Values estimated by a neural network for possibly hypothetical materials (not calculations)

Crystal, Space group, Theory, Predicted E_gap with SO coupling [eV]
Ca8H13Cl2NO4, P21, ML-HSE06, 4.9
Bi3Cu4Ge2, "C2/m, monoclinic", ML-r²SCAN, 0.0
LaO2, "P2/c, monoclinic", ML-HSE06, 5.0
EuNb2O6, "P4/mmm, tetragonal", ML-r²SCAN, 0.0